1. Ce5Ga2Ge in I4/mcm: ML-r2SCAN magnetic energy difference ΔE = E_other − EFM (lowest-energy other order) 8 meV per magnetic atom
2. Ti15VO32 in P1: ML-r2SCAN magnetic energy difference ΔE = E_other − EFM (lowest-energy other order) -1 meV per magnetic atom
3. VZnMo3O8 in R3c: ML-r2SCAN magnetic energy difference ΔE = E_other − EFM (lowest-energy other order) -72 meV per magnetic atom
4. Sc3Ga3Co3Ag2Au in R-3: ML-r2SCAN magnetic energy difference ΔE = E_other − EFM (lowest-energy other order) -25 meV per magnetic atom